Surrogate-model predictions

1. magnesium monoxide, diffusion of interstitial bismuth, q=+1: estimated DFT-r2SCAN migration barrier 1.16 eV
2. gallium(III) antimonide, diffusion of interstitial argon, q=0: ML-predicted DFT-r2SCAN migration barrier 0.99 eV